* Li2Be2AsP (space group P4/nmm), interstitial Li: ML-r2SCAN+rVV10 with HSE06 band edges (remark: further charges may be stable) E(0/+1) - E_VBM 1.6 eV
* Ge0.90625Si0.09375–In0.1875Al0.8125As0.625P0.375 heterointerface on a (001) Ge substrate: ML-HSE06 with spin–orbit coupling (remark: this method failed a lab check) E_v(Si0.09375Ge0.90625) - E_v(In0.1875Al0.8125As0.625P0.375) 1.1 eV
* Rb2SnTe2Se (space group P-1): ML-r2SCAN and r2SCAN+rVV10 static dielectric constant ε_0 8
* Au2Ir4Pd3 (001) (space group P2/m): ML-r²SCAN work function 5.1 eV
* Co3Mo2Ru (space group P4/mmm): ML-r²SCAN bulk modulus B 240 GPa
* F2O4PU (001) (space group Pmmn): ML-r2SCAN+rVV10 ionisation energy 7.0 eV
* a-SiTaOx (Si:Ta = 83:17): an ML model of a learned potential mass density ρ_m 3.0 g/cm3
* ordered Zn1.5Cd1.5GaSb6As (111) (space group F222): ML-r2SCAN+rVV10 ionisation energy 4.7 eV